Estimated by a model fitted to DFT

With ML-estimated HSE06, we obtain for a pair made of a Sb-for-La substitution and a W-for-La substitution in hexagonal La$_2$O$_3$ (remark: shallow levels aren't counted) a (4−/5−) level relative to the valence band maximum of 5.05 eV.
Calculations on a pair made of a F interstitial defect and a Fe interstitial defect in hexagonal GaN with estimated HSE06 (remark: shallow levels aren't counted) yield a (1+/0) level relative to the valence band maximum of 1.49 eV.
Calculations on a pair made of a Sc-for-Si substitution and a H interstitial defect in α-quartz SiO$_2$ (space group No. 154) with surrogate HSE06 (remark: shallow levels aren't counted) yield a (1+/0) level relative to the valence band maximum of 0.52 eV.
Calculations on a pair made of a Se-for-O substitution and a Ti-for-Hf substitution in monoclinic HfO$_2$ with ML-predicted HSE06 (remark: shallow levels aren't counted) yield a (6+/4+) level relative to the valence band maximum of 0.7 eV.
With estimated HSE06, we obtain for Al on Y's site next to interstitial Na in cubic Y2O3 (space group Ia-3) (remark: shallow levels aren't counted) a (0/1−) level relative to the valence band maximum of 5.4 eV.
Calculations on a pair made of a Mg-for-Zr substitution and a Nb-for-Zr substitution in monoclinic ZrO$_2$ (space group No. 14) with ML-HSE06 (remark: shallow levels aren't counted) yield a (1+/1−) level relative to the valence band maximum of 1.17 eV.
Calculations on interstitial Cu next to interstitial H in beta-Ga2O3 (space group C2/m) with surrogate HSE06 (remark: shallow levels aren't counted) yield a (3+/2+) level relative to the valence band maximum of 1.47 eV.
With ML-estimated HSE06, we obtain for a pair made of a Sb-for-In substitution and a W-for-In substitution in cubic In$_2$O$_3$ (remark: shallow levels aren't counted) a (5+/4+) level relative to the valence band maximum of 2.02 eV.
Calculations on a pair made of a P-for-O substitution and a Co interstitial defect in zircon-type HfSiO$_4$ with surrogate HSE06 (remark: shallow levels aren't counted) yield a (2+/1+) level relative to the valence band maximum of 2.34 eV.
Calculations on a pair made of an In-for-Be substitution and a Ta-for-Be substitution in wurtzite BeO (space group No. 186) with ML-HSE06 (remark: shallow levels aren't counted) yield a (2+/0) level relative to the valence band maximum of 6.13 eV.
With ML-HSE06, we obtain for a pair made of a Te-for-C substitution and a vanadium-for-Si substitution in 4H-SiC (space group No. 186) (remark: shallow levels aren't counted) a (0/1−) level relative to the valence band maximum of 2.98 eV.
With ML-estimated HSE06, we obtain for a pair made of a Fe-for-Al substitution and a Mg-for-Al substitution in wurtzite AlN (remark: shallow levels aren't counted) a (1+/0) level relative to the valence band maximum of 0.17 eV.
Calculations on a pair made of a Ge-for-Si substitution and a Zr-for-Si substitution in beta-Si$_3$N$_4$ with ML-estimated HSE06 (remark: shallow levels aren't counted) yield a (0/2−) level relative to the valence band maximum of 4.39 eV.
With surrogate HSE06, we obtain for a pair made of a Sn-for-Zn substitution and a C interstitial defect in wurtzite ZnO (space group No. 186) (remark: shallow levels aren't counted) a (3+/2+) level relative to the valence band maximum of 0.52 eV.
With ML-estimated HSE06, we obtain for a pair made of a Si-for-B substitution and a Fe interstitial defect in c-BN (remark: shallow levels aren't counted) a (0/1−) level relative to the valence band maximum of 5.42 eV.
With surrogate HSE06, we obtain for a pair made of an Y-for-Cd substitution and a Cr interstitial defect in cubic CdTe (remark: shallow levels aren't counted) a (3+/2+) level relative to the valence band maximum of 0.04 eV.
With ML-estimated HSE06, we obtain for a pair made of a Si-for-Al substitution and a Sn-for-Al substitution in α-Al$_2$O$_3$ (remark: shallow levels aren't counted) a (2−/4−) level relative to the valence band maximum of 8.09 eV.